Estimates, from a fitted model

compound | ML-estimated electrical resistivity [μΩ-cm]
CsGe13, 87
La0.6Sm0.4As (Fm-3m, cubic), 157
TiGa, 31.6
Ru4KCaAs4, 79
Mn3O0.57In0.43N0.83, 296
RhFe3Ni, 22.2
RuErGe, 153
Pd2Ga5Ce, 39.5
Ni50In35V15 (P2_1/m, monoclinic), 72
FeV4C3, 69
CoCrPO, 251
GdSiPd2, 84
ScV5.99Li0.01Sn6, 153
Ta2GeS2, 113
Nd2Ni2In, 52
Rh4NbLuZrHf, 41.3
Sn3MnGd5, 222
Hf3Ge0.1Sn0.9C2, 29.6
Ta0.99Ge0.01, 18.4
BiCu4Ba2O8, 236
Nb3LuAu4, 47.1
ErPrS, 97
Er1.36YbSi0.64, 119
Mo0.7W0.3C, 18.7
Os3Gd, 99
EuAuPb, 102
InMn3, 217
IrTa3Ca2, 65
BaNi1.6Co0.4As2, 65
Hf4Si2O (Fd-3m, cubic), 107
Zr2SiC, 35.5
Fe2CaSb2, 210